Machine-learning estimates, not calculations

[ML-predicted HSE06] polar orthorhombic HfO2, N_O-Fe_i complex: pair binding energy at total charge +6 = -0.94 eV